Rough figures, taken from calculations and perturbed at random

* HfO2, interstitial Co, q = 0, polar orthorhombic, unpaired electrons: 1: approximate HSE06 diffusion barrier (along [0 0 1]) 1.38 eV
* 4H-SiC (space group P63mc), nearest-neighbor pair of interstitial carbon and substitutional arsenic on the silicon sublattice: approximate HSE06 ε(+1/0) above the valence band maximum 1.59 eV
* cubic BN, C on B's site next to S on N's site: approximate HSE06 (remark: C_B–S_N can rearrange into a lower defect) binding energy (positive if they attract) (C_B(+1) + S_N(+1) → C_B–S_N(+2)) -0.52 eV
* α-Al2O3, nearest-neighbour configuration of Ge substituting for Al and Ti substituting for Al: approximate HSE06 (-1/-2) level measured from the valence band maximum 6.84 eV
* wurtzite AlN, Zr on Al's site next to Zr on Al's site: approximate HSE06 association energy for Zr_Al(0) + Zr_Al(+1) → Zr_Al–Zr_Al(+1) 0.15 eV
* Sc2O3, mobile interstitial As, q = +5, bixbyite: approximate r2SCAN (remark: r2SCAN's barrier changed by -0.57 eV from the smaller supercell to the larger, so it may not be converged in the cell's size) rate-limiting migration barrier (in all three dimensions) 2.07 eV